crystal; symmetry; theory; interband part of Im ε(ω) at a photon energy of 1 eV
monoclinic CaY5Te6; #12; ML-r2SCAN+rVV10; 4.28
hexagonal HfZr3Os3Si2; #189; ML-r2SCAN; 22.3
orthorhombic Y3Ag8Ga3; #71; ML-r2SCAN; 45.5
tetragonal Ca2Pd2Fe2Si3; #119; ML-r2SCAN; 32.5
hexagonal Re6RuW3C2; #187; ML-r2SCAN; 33.8
monoclinic YMg11Au; #12; ML-r2SCAN; 46.5
hexagonal Nb4GeSnC2; #187; ML-r2SCAN; 38.4
Ti6Nb3CuAu2; Pmc21; ML-r2SCAN; 53.6